Properties predicted by machine learning for known or invented materials

* (10-1)-oriented RaSiO$_{3}$ surface (space group C2/c), from the bulk band edges: ML-r2SCAN meta-GGA ionization potential 6.4 eV
* (10-13)-oriented K$_{6}$MnSe$_{4}$ surface (space group P6$_{3}$mc), from the bulk band edges: ML-HSE06 hybrid DFT ionization potential 3.2 eV
* (11-20)-oriented gadolinium oxide chloride surface (space group R3m), from the bulk band edges: ML-HSE06 hybrid DFT ionization potential 6.9 eV
* (110)-oriented calcium manganate surface (space group Pm-3m), from the bulk band edges: ML-HSE06 hybrid DFT ionization potential 7.4 eV
* (0001)-oriented Zn$_{3}$NiO$_{4}$ surface (space group R-3c), from the bulk band edges: ML-r2SCAN+U ionization potential 5.2 eV
* (1-10)-oriented SrPr$_{2}$MnS$_{5}$ surface (space group P-1), from the bulk band edges: ML-r2SCAN meta-GGA (remark: 4f levels left out) ionization potential 5.1 eV
* (31-2)-oriented Ti$_{4}$Sb$_{6}$Mo$_{5}$O$_{30}$ surface (space group C2/m), from the bulk band edges: ML-r2SCAN+U ionization potential 6.1 eV
* (100)-oriented Pb$_{3}$(VO$_{4}$)$_{2}$ surface (space group P2$_{1}$/m), from the bulk band edges: ML-HSE06 hybrid DFT ionization potential 6.2 eV